Surrogate-model predictions

We ran ML-predicted r2SCAN on O interstitial [+2] in wurtzite AlN and found that its energy barrier for diffusion (excluding formation) is 2.33 eV.

When Pd on interstitial sites [+4] in monoclinic HfO2 is calculated with surrogate r2SCAN, the hopping barrier for long-range diffusion is 3.59 eV.

We ran ML-estimated HSE06 on W(i), q = 0 in zinc-blende InP and found that its rate-limiting migration barrier is 1.21 eV.

We ran estimated r2SCAN on Sr substituting Be and migrating via a Be vacancy [-2] in BeO (P63mc) (wurtzite) and found that its energy barrier for diffusion (excluding formation) is 2.4 eV.

We ran surrogate HSE06 on interstitial Cu in charge state 0 in YF3 (orthorhombic) and found that its rate-limiting migration barrier is 0.69 eV.

When Cu in interstitial configuration, q = -1 in 4H-SiC is calculated with ML-HSE06, the kinetic barrier to long-range diffusion is 1.52 eV.

When B interstitial with charge +1 in crystalline InGaZnO4, with Ga and Zn ordered in rows is calculated with ML-r2SCAN, the energy barrier for diffusion (excluding formation) is 1.36 eV.

We ran ML-estimated r2SCAN on tin migration by the interstitial mechanism in GaSb (F-43m) (zinc-blende, charge -2) and found that its migration energy is 1 eV.

We ran ML-estimated r2SCAN on Na on Ga moving with a neighbouring V_Ga carrying total charge -5 in GaAs (zinc-blende) and found that its hopping barrier for long-range diffusion is 2.14 eV.

When Pt interstitial, q = +2 in bixbyite Sc2O3 is calculated with ML-predicted r2SCAN, the activation energy for migration is 1.89 eV.

We ran ML-estimated r2SCAN on interstitial Au diffusion in HfSiO4 (I41/amd) (zircon-type, charge +2) and found that its rate-limiting migration barrier is 0.51 eV.

We ran ML-r2SCAN on vacancy-mediated Cr diffusion in C (Fd-3m) (diamond-cubic, on C's site, paired with a vacancy of C, charge 0) and found that its migration barrier is 8.66 eV.

When migration of interstitial Sn in CdTe (F-43m) (zinc-blende, charge +4) is calculated with ML-estimated r2SCAN, the activation energy for migration is 1.24 eV.

We ran surrogate HSE06 on interstitial Al diffusion in TiO2 (P42/mnm) (rutile, charge +1) and found that its migration barrier is 1.13 eV.

When Ba atom at an interstitial site [+2] in zinc-blende ZnSe is calculated with estimated r2SCAN, the energy barrier for diffusion (excluding formation) is 1.22 eV.

We ran ML-estimated r2SCAN on Au migration by the vacancy mechanism in Si (Fd-3m) (diamond-cubic, on Si's site, paired with a vacancy of Si, charge +1) and found that its kinetic barrier to long-range diffusion is 1.22 eV.

We ran ML-r2SCAN on Co atom at an interstitial site in the 0 charge state in zinc-blende AlAs and found that its diffusion barrier is 0.45 eV.

We ran ML-predicted r2SCAN on interstitial rhenium diffusion in BN (P63/mmc) (hexagonal, charge -1) and found that its long-range migration barrier is 0.5 eV.

We ran ML-predicted HSE06 on Ge_Zn with a neighbouring V_Zn with charge -2 in ZnTe (zinc-blende) and found that its activation energy for migration is 1.55 eV.

We ran ML-predicted r2SCAN on mobile interstitial Si, q = +2 in wurtzite ZnO and found that its long-range migration barrier is 1 eV.

When Re substituting Ir and migrating via a Ir vacancy in fcc Ir is calculated with ML-r2SCAN, the hopping barrier for long-range diffusion is 2.54 eV.

When the interstitial Ba atom [+2] in monoclinic ZrO2 is calculated with ML-estimated r2SCAN, the kinetic barrier to long-range diffusion is 2.1 eV.

When Ge(Zn) diffusing via V(Zn) in charge state 0 in ZnS (zinc-blende) is calculated with ML-estimated r2SCAN, the long-range migration barrier is 1.8 eV.

When I_int carrying total charge -1 in α-quartz SiO2 is calculated with ML-estimated r2SCAN, the energy barrier for diffusion (excluding formation) is 0.4 eV.

We ran estimated r2SCAN on diffusing W interstitials with charge +4 in LaAlO3 (R-3c) (rhombohedral) and found that its migration barrier is 3.22 eV.

When Mn interstitial, q = +2 in GeO2 (rutile) is calculated with ML-predicted HSE06, the energy barrier for diffusion (excluding formation) is 0.47 eV.

We ran ML-estimated HSE06 on Ga_N–V_N pair [-1] in Si2N2O (orthorhombic) and found that its rate-limiting migration barrier is 4.41 eV.

When the interstitial Ni atom in charge state +3 in ZrSiO4 (I41/amd) (zircon-type) is calculated with estimated r2SCAN, the migration barrier is 0.57 eV.

We ran ML-r2SCAN on Cr atom at an interstitial site, q = +2 in Al2O3 (C2/m) (θ-phase) and found that its migration barrier is 0.77 eV.

When the -4 state of Cd substituting Ga and migrating via a Ga vacancy in β-Ga2O3 is calculated with ML-estimated r2SCAN, the migration enthalpy is 2.04 eV.

We ran ML-r2SCAN on Cr migration by the interstitial mechanism in WS2 (P63/mmc) (bulk 2H, charge +1) and found that its rate-limiting migration barrier is 0.94 eV.

When interstitial Ni in the +2 charge state in SiGe (ordered zinc-blende) is calculated with ML-estimated r2SCAN, the hopping barrier for long-range diffusion is 0.68 eV.